ML-r²SCAN predicts that Ti₄SnB₂Sb (space group P6̄m2) has an elastic constant (C13) of 79 GPa.

ML-r²SCAN predicts that Sr₂AgGe₃ (space group Cm) has an elastic constant (C13) of 28 GPa.

ML-r²SCAN+rVV10 gives Sb7H7BrN2 (space group Cc) an elastic constant (C13) of 9 GPa.

ML-r²SCAN gives Ti₃MoGa (space group Cmcm) an elastic constant (C13) of 93 GPa.

ML-r²SCAN gives Ca₂Sc₂O₅ (space group Ima2) an elastic constant (C13) of 88 GPa.

ML-r²SCAN gives Ru₂AlSb (space group R3m) an elastic constant (C13) of 129 GPa.

ML-r²SCAN predicts that FeCo₄Ni₃ (space group P6̄m2) has an elastic constant (C13) of 120 GPa.

ML-r²SCAN gives GdHfTiPt₂ (space group I4̄m2) an elastic constant (C13) of 108 GPa.